Task: estimate the ML-DFT-r2SCAN result for the (10-11) surface of La12O17(CO3) (R3).
Answer: E_surf 0.86 J/m^2

Q: What does ML-r2SCAN+rVV10 give for C39H17Si44 glass (1.914 g/cm3) (remark: a learned potential made the glass)?
A: The formation energy is 0.23 eV/atom.

Q: What does ML-r2SCAN+rVV10 give for AgMg(110) on CaTiO3(001) (orthorhombic perovskite structure) (remark: this method failed a lab check)?
A: The work of separation is 1.16 J/m^2.

Q: What does ML-DFT-r2SCAN give for Va_O^× in AgGaO2 (R-3m) (O-rich limit)?
A: The defect formation energy is 4.05 eV.

Q: What does ML-r2SCAN+rVV10 give for SnO2–HfO2–SiO2 glass (83 mol% SnO2, 11 mol% HfO2, 6 mol% SiO2) (remark: a learned potential made the glass)?
A: The Young's modulus (Y) is 126 GPa.

Task: estimate the ML-DFT-r2SCAN result for the (001) surface of CaBi3O6 (C2/c).
Answer: E_surf 0.34 J/m^2

Task: estimate the ML-r2SCAN+rVV10 result for AgGaGeSe4 (P1).
Answer: hole effective mass 0.96 m₀

Q: What does ML-r2SCAN+U give for BaSrTi3F10 (C2/m)?
A: The hole effective mass is 15.6 m₀.

Q: What does ML-DFT-r2SCAN give for NaNbF6 (R-3)?
A: The ε(0) is 5.04.

Task: estimate the ML-r2SCAN+U and PBEsol+U result for Y5Mo4O16 (P1).
Answer: ε_∞ 6.17

Q: What does ML-r2SCAN+rVV10 give for TmLiTe2 (P-3m1)?
A: The bulk modulus is 38.0 GPa.

Task: estimate the ML-r2SCAN+rVV10 with HSE06 band edges result for a K2Se(110) [Fm-3m]/Sr2Sn(001) [Pnma] heterostructure.
Answer: valence band step from the substrate to the film -2.89 eV

Task: estimate the ML-r2SCAN+rVV10 with HSE06 band edges result for Al3Sc(111) on Sr-ended SrZrO3(101) (orthorhombic perovskite structure).
Answer: Schottky barrier Φ_n 1.03 eV

Q: What does ML-HSE06 with spin–orbit coupling give for a Zn0.625Cd0.375Se0.875Te0.125/In0.3125Al0.25Ga0.4375As heterostructure on Zn0.875Cd0.125Se(001) (remark: this method failed a lab check)?
A: The conduction band step from the first layer to the second layer is 0.15 eV.

Task: estimate the ML-DFT-r2SCAN result for Rh7Ge8 (P2/m).
Answer: estimated energy gap 0.00 eV

Q: What does ML-DFT-r2SCAN give for In3Zr3CuTe2 (P-62m)?
A: The estimated energy gap is 0.00 eV.

Q: What does ML-DFT-HSE06 give for PdSO4·H2O (P-1)?
A: The ε_∞ is 3.07.

Task: estimate the ML-DFT-r2SCAN result for glassy Ni72Co15W6P7 (at.%) (remark: a learned potential made the glass).
Answer: formation energy 0.02 eV/atom

Q: What does ML-r2SCAN with HSE06's shift give for amorphous Al48Zr31Hf17Y4 oxynitride with 46% N (remark: a learned potential made the glass; this method failed a lab check)?
A: The estimated optical band gap E_g from the Tauc plot is 3.55 eV.

Q: What does ML-r2SCAN+rVV10 give for Va_O^× in C22H24Ga4NiO8 (P-1) (O-rich limit)?
A: The defect formation energy is 4.42 eV.

Task: estimate the ML-DFT-r2SCAN result for TaTi on amorphous HfO2 (remark: a learned potential made the glass).
Answer: work of separation W_sep without relaxation 3.83 J/m^2

Task: estimate the ML-DFT-HSE06 result for Ba3Co(CN)3 (P63/m).
Answer: ε_∞ 5.85

Q: What does ML-r2SCAN+rVV10 give for Nb2Te5 (P2/m)?
A: The free-carrier plasma frequency is 1.89 eV.

Task: estimate the ML-r2SCAN+rVV10 result for KPMg2O (Immm).
Answer: m_e* 0.31 m₀